Machine-learning estimates, not calculations

We ran ML-predicted HSE on Na substituting for Hf next to a native O interstitial in monoclinic HfO2 (remark: shallow levels aren't counted) and found that its trap level Et − Ev (0/-) is 1.19 eV. We ran ML-predicted HSE on S substituting for O next to Ni at an interstitial site in hexagonal GeO2 (remark: shallow levels aren't counted) and found that its trap level Et − Ev (2+/+) is 2.3 eV. We ran ML-estimated HSE on Ge substituting for Sn next to Sn on the O site in alpha-SnO (remark: shallow levels aren't counted) and found that its trap level Et − Ev (2+/0) is 0.45 eV. We ran ML-HSE on B substituting for Zr next to Fe at an interstitial site in monoclinic ordered Hf0.5Zr0.5O2 [Pc, No. 7] (compositionally ordered alloy) (remark: shallow levels aren't counted) and found that its trap level Et − Ev (-/2-) is 5.15 eV. We ran surrogate HSE on Ti substituting for Si next to a native C interstitial in 4H-SiC (remark: shallow levels aren't counted) and found that its trap level Et − Ev (-/2-) is 2.74 eV. When W substituting for Y next to Li at an interstitial site in cubic Y2O3 [Ia-3, No. 206] is calculated with surrogate HSE (remark: shallow levels aren't counted), the trap level Et − Ev (3+/2+) is 2.7 eV. When substitutional Au next to O at an interstitial site in diamond (C) is calculated with ML-predicted HSE (remark: shallow levels aren't counted), the trap level Et − Ev (0/-) is 2.17 eV. When As substituting for In next to Mo substituting for In in InP is calculated with ML-estimated HSE (remark: shallow levels aren't counted), the trap level Et − Ev (2+/+) is 0.63 eV. When P on O's site next to interstitial Cu in hexagonal La2O3 [P-3m1] is calculated with ML-estimated HSE (remark: shallow levels aren't counted), the trap level Et − Ev (4+/2+) is 2.26 eV. We ran surrogate HSE on C on Al's site next to Li on Al's site in alpha-Al2O3 [R-3c] (remark: shallow levels aren't counted) and found that its trap level Et − Ev (-/2-) is 5.78 eV. When Sn on Zr's site next to interstitial C in monoclinic ZrO2 [P21/c] is calculated with ML-HSE (remark: shallow levels aren't counted), the trap level Et − Ev (4+/2+) is 2.72 eV. We ran ML-predicted HSE on As substituting for N next to vanadium at an interstitial site in beta-Si3N4 [P63/m, No. 176] (remark: shallow levels aren't counted) and found that its trap level Et − Ev (3+/2+) is 0.21 eV. We ran ML-estimated HSE on Na on Al's site next to interstitial O in wurtzite AlN [P63mc] (remark: shallow levels aren't counted) and found that its trap level Et − Ev (-/2-) is 2.1 eV. We ran estimated HSE on interstitial Li next to interstitial N in α-quartz SiO2 [P3221] (remark: shallow levels aren't counted) and found that its trap level Et − Ev (3+/2+) is 0.2 eV. We ran estimated HSE on W substituting for B next to Zr substituting for B in h-BN (remark: shallow levels aren't counted) and found that its trap level Et − Ev (-/2-) is 5.39 eV. When In substituting for Ga next to Co at an interstitial site in GaN is calculated with surrogate HSE (remark: shallow levels aren't counted), the trap level Et − Ev (3+/2+) is 0.09 eV.